These calculated values have been blurred a little, so none is exact

- HfZrO4 (Pc), Ga on Hf's site next to interstitial H, an ordered alloy: approximate HSE06 transition level below conduction band (0/-2) 1.63 eV
- cubic CaF$_2$, sodium on the calcium site next to a fluorine vacancy: approximate HSE06 transition level below conduction band (+1/0) 8.78 eV
- bixbyite In$_2$O$_3$, magnesium on the indium site next to nitrogen on the oxygen site: approximate HSE06 transition level below conduction band (+1/-1) -0.51 eV
- rhombohedral LaAlO3 (R-3c), N on O's site next to N on O's site: approximate HSE06 transition level below conduction band (+4/+3) 4.66 eV
- 4H-SiC (P6$_3$mc), chlorine on the carbon site next to a hydrogen interstitial: approximate HSE06 (remark: Cl_C–H_i(+4) may not be converged) transition level below conduction band (+4/+2) 3.28 eV
- zinc-blende AlAs (F-43m), Te on As's site next to a vacancy of Al: approximate HSE06 transition level below conduction band (-1/-2) 1 eV
- wurtzite BeO, oxygen vacancy next to an oxygen vacancy: approximate HSE06 (remark: v_O–v_O(-4) may not be converged) transition level below conduction band (-2/-4) 0.35 eV
- theta-Al$_2$O$_3$, nitrogen on the oxygen site next to silicon on the aluminum site: approximate HSE06 transition level below conduction band (+1/0) 4.72 eV
- B1 N1 (F-43m), beryllium on the boron site next to a boron vacancy: approximate HSE06 (remark: Be_B–v_B can rearrange into a lower defect) transition level below conduction band (0/-1) 4.92 eV
- baddeleyite (ZrO$_2$), oxygen vacancy: approximate HSE06 transition level below conduction band (+2/+1) 1.39 eV
- alpha-quartz SiO$_2$, boron on the silicon site next to a potassium interstitial: approximate HSE06 transition level below conduction band (+1/0) 6.33 eV
- hafnium oxide (HfO$_2$) (Pca2$_1$), fluorine on the oxygen site next to magnesium on the hafnium site: approximate HSE06 (remark: the host may rearrange around F_O–Mg_Hf(+1)) transition level below conduction band (+1/-1) 5.3 eV
- cubic Y$_2$O$_3$ (Ia-3), oxygen vacancy: approximate HSE06 transition level below conduction band (0/-1) -0.04 eV
- zinc-blende GaAs, zinc on the gallium site next to zinc on the gallium site: approximate HSE06 transition level below conduction band (-1/-2) 1.28 eV
- InGaZnO4 (P2/m), Sn on Ga's site next to a vacancy of Ga, an ordered alloy: approximate HSE06 (remark: the host may rearrange around Sn_Ga–v_Ga(+1)) transition level below conduction band (+1/-2) 1.8 eV